Estimates, from a fitted model

Columns: ML-estimated bulk modulus B [GPa]; ML-estimated tensile modulus [gigapascals]; ML-estimated Debye temperature [K]
Cr$_{2}$Fe$_{5}$O$_{9}$: 163 152 498
Mn$_{6}$Sm: 85 130 343
Se$_{6}$Ta$_{2}$Zn: 38.9 49.6 188
V$_{0.72}$Ti$_{0.28}$O$_{2}$: 157 177 565
Fe$_{0.65}$Zr$_{0.35}$Cl$_{3.1}$: 13.1 20.7 186
Hf$_{0.98}$Zr$_{0.02}$Ir$_{3}$: 291 428 363
GdSi2Pt6: 204 171 250
I$_{3}$O$_{7}$Sr$_{2}$Y: 60 68 257
MgN: 106 189 710
Al$_{2}$BiTe$_{4}$: 21.5 37.5 171
CoHHf: 165 199 366
BLi$_{2}$Rh: 71 82 371
Fe(SbTe2)2: 27.9 39.2 157
Bi$_{0.6}$La$_{0.4}$ClO: 59 73 237
orthorhombic BRh$_{3}$ (Pnma, orthorhombic): 264 236 369
HfS$_{3}$SeSnSr: 51 68 245